Approximate values: calculated results with some random noise added.

The CBM of BiOCl relative to Mo0.25W0.75S2 for BiOCl on Mo0.25W0.75S2, according to approximate r2SCAN+rVV10 with HSE06 band edges, is -0.6 eV.
The approximate r2SCAN+rVV10 with HSE06 band edges data give the CBM of CdCl2 relative to MoSe2 for monolayer CdCl2 stacked on monolayer MoSe2 as 0.13 eV.
Using approximate r2SCAN+rVV10 with HSE06 band edges, we find that the CBM of PtSeS relative to GaSe for monolayer PtSeS stacked on monolayer GaSe is -0.72 eV.
The approximate r2SCAN+rVV10 with HSE06 band edges CBM of ZrSSe relative to SiH for monolayer ZrSSe stacked on monolayer SiH (remark: unreliable, as it has next to no gap) is -2.51 eV.
Modelling monolayer LaOBr stacked on monolayer LaOI with approximate r2SCAN+rVV10 with HSE06 band edges, one finds that the CBM of LaOBr relative to LaOI is 0.34 eV.
